## BL ZnBr2
ML-r2SCAN+rVV10 results
remark: this method failed a lab check
work of separation W_sep: 0.189 J m⁻²

## BL Hf2PSe2
ML-r2SCAN+rVV10 results
remark: this method failed a lab check
work of separation W_sep: 0.340 J m⁻²

## BL HgPSe3
ML-r2SCAN+rVV10 results
remark: this method failed a lab check
work of separation W_sep: 0.272 J m⁻²

## BL ZrIrTe4
ML-r2SCAN+rVV10 results
remark: this method failed a lab check
work of separation W_sep: 0.395 J m⁻²

## BL ThTe3
ML-r2SCAN+rVV10 results
remark: this method failed a lab check
work of separation W_sep: 0.294 J m⁻²

## bilayer CaZrBr6
ML-r2SCAN+rVV10 results
remark: this method failed a lab check
work of separation W_sep: 0.205 J m⁻²

## BL CrGeTe3
ML-r2SCAN+rVV10 results
remark: this method failed a lab check
work of separation W_sep: 0.286 J m⁻²

## BL ThS3
ML-r2SCAN+rVV10 results
remark: this method failed a lab check
work of separation W_sep: 0.279 J m⁻²